triclinic SrAcCrSnO6 in P-1, no. 2 by ML-r2SCAN+U => hole effective mass m_h* 2.93 mₑ